However they are worded, all statements below give machine-learned estimates of the named method's results, not calculations or measurements. Some random noise has been added.

Our ML-predicted HSE06 estimate of the neutral binding energy (referenced to the two isolated neutral defects, positive if pairing is favoured) for a defect pair in monolayer MoSe2 with an adsorbed O atom next to an extra N atom on the monolayer is 1.70 eV.
For the binding energy (energy released when two neutral defects form a neutral pair) for one Ta atom in an interstitial position next to H on the O sublattice in α-Al2O3, the ML-predicted HSE06 value is 2.88 eV.
ML-predicted HSE06 predicts the pair binding strength (energy by which the neutral pair lies below its separate neutral constituents) for Zr substituting for Si immediately neighbouring substitutional Te on the N site in β-Si3N4 to be 1.3 eV.
For reference, the ML-predicted HSE06 neutral-pair binding energy (positive when the pair is more stable than its separate neutral parts) for the 1NN complex of the Li_i defect with one B atom in place of a host Ga atom in InGaAs2 is 0.2 eV.
Note on a complex of substitutional Si on the O site and substitutional S on the O site at nearest-neighbour separation in InGaZnO4: pairing energy (isolated neutral defects minus neutral pair, positive if bound) with ML-predicted HSE06 is 0.0 eV.
Property: neutral complex binding energy; system: the Ag_i defect and one As atom in place of a host B atom side by side in cubic BN; ML-predicted HSE06 value: about 1.9 eV.
Method: ML-predicted HSE06; property: binding energy (separated minus paired, all defects neutral); structure: substitutional Zr on the W site with the Al_W substitutional defect as its nearest neighbour in monolayer WS2; value: 0.86 eV.
Checked the ML-predicted HSE06 pairing energy (isolated neutral defects minus neutral pair, positive if bound) for zinc-blende ZnSe containing a single Sr atom replacing Zn and one Mo atom in place of a host Zn atom as nearest neighbours and got 0.3 eV.
With exchange and correlation described by ML-predicted HSE06, the pair binding strength (energy by which the neutral pair lies below its separate neutral constituents) for a single Ti adatom trapped at a vacancy on the Te sublattice in monolayer MoTe2 is 1.8 eV.
System: Co on the Ti sublattice directly beside an extra vanadium atom between lattice sites in SrTiO3; functional: ML-predicted HSE06; pair dissociation energy (energy needed to split the neutral pair into isolated neutral defects): about 4.7 eV.
For monoclinic ZrO2 with an extra vanadium atom between lattice sites sitting right next to one Na atom in place of a host Zr atom, we find the ML-predicted HSE06 binding energy (drop in energy from two distant neutral defects to one neutral pair) to be about 7.3 eV.
With ML-predicted HSE06, the binding energy for the nearest-neighbour configuration of a single Co interstitial and a single N atom replacing C in 4H-SiC (remark: all defects neutral) is about 1.38 eV.
For reference, the ML-predicted HSE06 pair binding strength (energy by which the neutral pair lies below its separate neutral constituents) for the Au_i defect and the Au_i defect in adjacent positions in the wurtzite GaN lattice is 0.74 eV.
As for a complex of F at a site normally held by N and As occupying one B site at nearest-neighbour separation in bulk hexagonal BN, the neutral binding energy (referenced to the two isolated neutral defects, positive if pairing is favoured) with ML-predicted HSE06 comes out at 4.8 eV.
Result for the Te_O substitutional defect immediately neighbouring an interstitial vanadium atom in BeO (P63mc), ML-predicted HSE06 level, association energy (energy released on pairing, with all species neutral): 0.1 eV.
